Output of a DFT surrogate for materials that may not exist:

[ML-r2SCAN+rVV10 with HSE06 band edges] Im-3m Na(100) on P-3m1 SrZn2As2(10-11) (remark: this method failed a lab check): p-type Schottky barrier = 0.6 eV
[ML-r2SCAN+rVV10] Cs3SF [P4/mbm]: electron effective mass in the ab plane = 0.4 mₑ
[ML-DFT (r2SCAN)] HfPb [P4/mmm]: avg. Im ε_inter for λ from 800 to 2500 nm = 23
[ML-DFT (r2SCAN)] Sr2Sn2Al [C2/c]: transverse speed of sound = 2.2 km/s